Machine-learning estimates, not calculations

Compound  Theory  Interfacial work of separation [J/m²]
Tc(10-11)/Ti3O(0001) junction  ML-r2SCAN+rVV10  5.8